Estimates from a network trained on simulations for real and hypothetical materials

compound & space group & system & functional & remark & result \\
\hline
Au (gold) & P6$_{3}$/mmc, No. 194 & dilute limit of In doping & ML-DFT (r2SCAN) & - & enthalpy of solution from the pure element -0.56 eV \\
MnPbF$_{6}$ & Fm$\bar{3}$m, No. 225 & (100)-oriented surface, from the bulk band edges & ML-hybrid DFT (HSE06) & - & IP 8.69 eV \\
Cs2Al2SnS6 & C2/m & at 300 K & ML-DFT (r2SCAN) & - & isotopically pure lattice thermal conductivity 1.97 W/(m·K) \\
Nb2Ga & P42/mnm & Ga and Nb on each other's sites, charge: 0 & ML-DFT (r2SCAN) & - & close anti-site pair energy 2.12 eV \\
glassy silicon zirconium phosphorus oxide (Zr/(Si+Zr+P) = 0.14, P/(Si+Zr+P) = 0.06) & - & - & ML-r2SCAN with HSE06's shift & a learned potential made the glass; this method failed a lab check & predicted E$_{g}$ (Tauc) 6.16 eV \\
KLiGdF$_{5}$ & P2$_{1}$/c, No. 14 & - & ML-DFT (r2SCAN) & - & high-frequency dielectric constant ε$_{∞}$ 2.18 \\
NiSc$_{2}$S$_{3}$ & C2/c, No. 15 & - & ML-r2SCAN+rVV10 & - & m$_{e}$* 0.79 m₀ \\
HfCo$_{2}$ & P3, No. 143 & (2$\bar{1}$$\bar{1}$1)-oriented surface & ML-DFT (r2SCAN) & - & work function Φ 4.12 eV \\
V$_{2}$BC & Cmcm, No. 63 & - & ML-DFT (PBEsol) & - & predicted E$_{g}$ 0.00 eV \\
ScVN$_{2}$ & Pmmn, No. 59 & - & ML-DFT (r2SCAN) & - & predicted E$_{g}$ 0.00 eV \\
SnAcAgSe2S & Cmcm & N on S's site & ML-r2SCAN+rVV10 with HSE06 band edges & further charges may be stable & acceptor ionization energy (-/0) 0.07 eV \\
YInO$_{3}$/LaLuO$_{3}$ heterojunction, strained to PbZr$_{0.5}$Hf$_{0.5}$O$_{3}$ (001) & - & - & an ML model of a dielectric-dependent hybrid + spin-orbit coupling & this method failed a lab check & VBM of YInO$_{3}$ relative to LaLuO$_{3}$ -0.20 eV \\
SrSnO3/SrZrO3 on BaSn0.25Ti0.75O3(001) & - & - & an ML model of a dielectric-dependent hybrid + spin-orbit coupling & this method failed a lab check & CBM of SrZrO$_{3}$ relative to SrSnO$_{3}$ 1.75 eV \\
PdSe$_{2}$ monolayer on a Co(0001) electrode & - & - & ML-r2SCAN+rVV10 & - & work per unit area to rigidly separate the interface 2.96 J m-2 \\
Ca$_{2}$CrS$_{4}$ & P2$_{1}$/m, No. 11 & (10$\bar{1}$)-oriented surface & an ML model of the study of adsorption in HSE06+D4 (starting from r2SCAN's structures) & - & energy change on hydrogen adsorption using the HSE06 hybrid functional with Grimme's D4 dispersion 0.08 eV \\
BaIn$_{2}$BiSb & P2$_{1}$/m, No. 11 & - & ML-r2SCAN+rVV10 & - & bulk modulus 35.2 GPa \\